{"formula": "Tl(0001) on CaTiO3(100) (orthorhombic perovskite structure)", "xc": "ML-r²SCAN+rVV10 with HSE06 band edges", "n-type Schottky barrier [eV]": 0.19}
{"formula": "BeO (11−20)–Bi (0001) interface", "xc": "ML-r²SCAN+rVV10 with HSE06 band edges", "n-type Schottky barrier [eV]": 5.10}
{"formula": "Sc(0001) on BaWO4(001) (scheelite structure)", "xc": "ML-r²SCAN+rVV10 with HSE06 band edges", "n-type Schottky barrier [eV]": 1.12}
{"formula": "In(101) on C(001) (diamond structure)", "xc": "ML-r²SCAN+rVV10 with HSE06 band edges", "n-type Schottky barrier [eV]": 4.39}
{"formula": "YF3 (111)–Ru (0001) interface", "xc": "ML-r²SCAN+rVV10 with HSE06 band edges", "n-type Schottky barrier [eV]": 4.17}
{"formula": "Pd(111) on NaF(001) (rock salt structure)", "xc": "ML-r²SCAN+rVV10 with HSE06 band edges", "n-type Schottky barrier [eV]": 4.70}
{"formula": "Re(0001) on HfO2(100) (polar orthorhombic hafnia structure)", "xc": "ML-r²SCAN+rVV10 with HSE06 band edges", "n-type Schottky barrier [eV]": 2.09}
{"formula": "SrO (110)–Bi (0001) interface", "xc": "ML-r²SCAN+rVV10 with HSE06 band edges", "n-type Schottky barrier [eV]": 1.74}